These calculated values have been blurred a little, so none is exact.

Note that the approximate hybrid DFT (HSE06) transition level below conduction band (-2/-3) for nitrogen substituting for oxygen next to a magnesium vacancy defect in magnesium oxide (#225) (remark: N_O–v_Mg can rearrange into a lower defect) is 2.0 eV.
With approximate r2SCAN+rVV10 with HSE06 band edges, the hole barrier from the lower sheet into the upper for the SnS2/BiTeBr vdW heterojunction (remark: this method failed a lab check: barrier for holes) is about 0.61 eV.
Applied to Mg in place of Al, Ga or In at the interface of In0.5Al0.5P on In0.5Ga0.5P(001) (1.55×10¹⁴ per cm²), approximate DFT (r2SCAN) gives the energy relative to the main interface site (in place of Al, in the first atomic layer of In0.5Al0.5P) as 0.07 eV.
If approximate hybrid DFT (HSE06) is used for scandium substituting for aluminum next to an interstitial hydrogen atom in 2H-aluminum nitride, the resulting binding energy (positive if they attract) (Fermi level at the conduction band's bottom) is about 0.8 eV.
Evaluating the electron barrier for the TiPdGe/GaN(10-10) contact (remark: this method failed its lab check) with approximate r2SCAN with HSE06 band edges gives 1.13 eV.
Here the metastable transition level below conduction band (-2/-3) for lanthanum substituting for hafnium next to strontium substituting for hafnium in monoclinic hafnium oxide is given by approximate hybrid DFT (HSE06) as about 4.8 eV.
For a system consisting of AlAs/In0.625Al0.375As0.1875P0.8125 on AlAs0.875P0.125(001), the approximate HSE06 + SOC electron barrier from the first layer into the second is 0.40 eV.
Checked the approximate DFT (r2SCAN) segregation energy (from the interior of Si) for Mg in place of Ge or Si at the interface of Si0.75Ge0.25 on Si(001) (0.84×10¹⁴ per cm²) (remark: the alloy is an ordered stand-in) and got about -0.3 eV.
Density functional theory with approximate hybrid DFT (HSE06) puts the binding energy (positive if they attract) (between neutral defects) for sodium substituting for copper next to zinc substituting for copper in cuprous oxide (#224) at -0.53 eV.
As for Al for Ge in plane 4 (site 3, with 3 Ge and 1 Si as neighbours) at a contact of amorphous Ti0.50(Si,Ge)0.50 on Si0.5Ge0.5, sample 3, the segregation energy from the bulk with approximate r2SCAN (VASP, relaxed) comes out at 0.10 eV.
According to approximate r2SCAN+rVV10, the work of separation for KPrO2(10-14) [R-3m]/Lu2WO6(001) [P2/c] equals 1.6 J/m².
Approximate hybrid DFT (HSE06) puts the migration barrier (along [0 1 0]) for migration of the cobalt interstitial in orthorhombic yttrium fluoride (q=0, unpaired electrons: 1) at 0.16 eV.
